# Estimates from a network trained on simulations (not first-principles results)

ML-r2SCAN predicts that neutral V$_{\mathrm{Mn}}$ in monoclinic Hf$_{4}$MnNiP$_{2}$ (space group Pm, #6) (Mn-rich chemical potentials) has a formation energy of 1.40 eV.
ML-r2SCAN predicts that a neutral O vacancy in MnV4ZnO10 (space group Cmcm) (O-rich) has a formation energy of 4.38 eV.
ML-r2SCAN gives neutral V$_{\mathrm{Ti}}$ in tetragonal Ti$_{10}$Pd$_{4}$Rh$_{3}$Au (space group P4mm, #99) (Ti-rich chemical potentials) a formation energy of 1.79 eV.
ML-r²SCAN+U gives neutral V$_{\mathrm{O}}$ in orthorhombic gadolinium ferrite (O-rich chemical potentials) a formation energy of 4.97 eV.
ML-r2SCAN predicts that a neutral La vacancy in CaLa3Cu4 (space group P4/mmm) (La-rich) has a formation energy of 1.77 eV.
ML-r2SCAN gives neutral V$_{\mathrm{C}}$ in monoclinic Y$_{2}$Th$_{2}$C$_{3}$ (space group C2/m, #12) (C-rich chemical potentials) a formation energy of 1.24 eV.
ML-r²SCAN+rVV10 predicts that neutral V$_{\mathrm{S}}$ in triclinic RbAlAs$_{2}$S$_{5}$ (space group P1, #1) (S-rich chemical potentials) has a formation energy of 1.20 eV.
ML-r2SCAN gives neutral V$_{\mathrm{Ge}}$ in cubic Ge$_{3}$ZrTe$_{4}$ (space group P-43m, #215) (Ge-rich chemical potentials) a formation energy of -0.31 eV.
ML-r2SCAN predicts that a neutral Ga vacancy in Al7Ga8CuIr16 (space group R3m) (Ga-rich) has a formation energy of 0.65 eV.
ML-r2SCAN predicts that neutral v$_{\mathrm{V}}$ in monoclinic V$_{3}$W$_{6}$Cr$_{2}$ (space group C2/m, #12) (V-rich chemical potentials) has a formation energy of 3.38 eV.
ML-r2SCAN gives neutral V$_{\mathrm{Ca}}$ in orthorhombic Ca$_{3}$C$_{3}$Se (space group Cmmm, #65) (Ca-rich chemical potentials) a formation energy of 2.77 eV.
ML-r2SCAN gives neutral V$_{\mathrm{S}}$ in monoclinic Nb$_{2}$Re$_{2}$SnWS$_{12}$ (space group P2$_{1}$/m, #11) (S-rich chemical potentials) a formation energy of 2.16 eV.